Neural-network predictions for possibly hypothetical materials (not simulated directly)

ML-r²SCAN+rVV10 predicts that amorphous La₂O₃–SiO₂–Nb₂O₅–Bi₂O₃ (27.7 mol% La₂O₃, 46.2 mol% SiO₂, 17.7 mol% Nb₂O₅, 8.5 mol% Bi₂O₃) (remark: a learned potential made the glass) has a Young's modulus of 71 GPa.